Approximate values from a learned model.

RuPtGaAl (space group #216)
functional: ML-DFT (r2SCAN)
R at λ = 450 nm: 43.6 %

Cu₂Ni₃S₄ (space group #166)
functional: ML-DFT (r2SCAN)
R at λ = 450 nm: 41.9 %

CeGa12Cu10Si2Os2 (space group I4/mmm)
functional: ML-DFT (r2SCAN)
R at λ = 450 nm: 57.0 %

Ti₄PN₃ (space group #194)
functional: ML-DFT (r2SCAN)
R at λ = 450 nm: 50.2 %

MgAl₂Cr₃Ag (space group #82)
functional: ML-DFT (r2SCAN)
R at λ = 450 nm: 54.2 %

Sr2Zn2Cu4Si2Pt (space group P-4m2)
functional: ML-DFT (r2SCAN)
R at λ = 450 nm: 54.2 %

Ru₃Cu₄Ge₂ (space group #189)
functional: ML-DFT (r2SCAN)
R at λ = 450 nm: 50.0 %

BaGe₄ (space group #71)
functional: ML-DFT (r2SCAN)
R at λ = 450 nm: 57.2 %

Y₁₃ThSi₄Se₃S (space group #123)
functional: ML-DFT (r2SCAN)
R at λ = 450 nm: 39.2 %

Sr₂CoCu₄ (space group #139)
functional: ML-r²SCAN+U
R at λ = 450 nm: 49.9 %

Ba₂Ni₃P₃ (space group #71)
functional: ML-DFT (r2SCAN)
R at λ = 450 nm: 33.5 %

Ag₅Te₃₀Mo₁₈Au₁₂ (space group #3)
functional: ML-r²SCAN+rVV10
R at λ = 450 nm: 45.6 %

MgBeIn10 (space group P-3m1)
functional: ML-DFT (r2SCAN)
R at λ = 450 nm: 89.0 %

Y2Al (space group P-3m1)
functional: ML-DFT (r2SCAN)
R at λ = 450 nm: 50.1 %

HfPt₇ (space group #139)
functional: ML-DFT (r2SCAN)
R at λ = 450 nm: 59.1 %

Zr₆Ni₃B₂Pd₃Rh₁₁ (space group #164)
functional: ML-DFT (r2SCAN)
R at λ = 450 nm: 54.6 %